compound; symmetry; method; bulk modulus [GPa]
tetragonal Ti6TlBi4Se; P4/mmm, tetragonal; ML-r2SCAN; 56
tetragonal Ca5Ga2As; I4/mcm, tetragonal; ML-PBEsol; 37
trigonal P2TeO6F2; P-3, trigonal; ML-r²SCAN+rVV10; 26
orthorhombic Rb4NiSbO8; Cmmm, orthorhombic; ML-r²SCAN+U; 45